Approximate values: calculated results with some random noise added.

The approximate HSE06+SOC value of the electron barrier from the first layer into the second for GaP/AlP on AlP(110) is about -0.34 eV.
The approximate HSE06+SOC prediction for the electron barrier from the first layer into the second of the In0.625Al0.0625Ga0.3125P/AlAs interface, coherently strained to (001)-oriented GaAs is about 0.0 eV.
Result for the Si0.75Ge0.25/Si interface, coherently strained to (110)-oriented Si0.75Ge0.25, approximate HSE06+SOC level, electron barrier from the first layer into the second: about -0.01 eV.
In approximate HSE06+SOC, the electron barrier from the first layer into the second associated with In0.1875Ga0.8125As0.75P0.25/Al0.8125Ga0.1875As on GaAs(001) is about 0.12 eV.
With exchange and correlation described by approximate HSE06+SOC, the electron barrier from the first layer into the second for the AlAs0.4375P0.5625/GaP0.6875Sb0.3125 interface, coherently strained to (001)-oriented GaAs is about 0.55 eV.
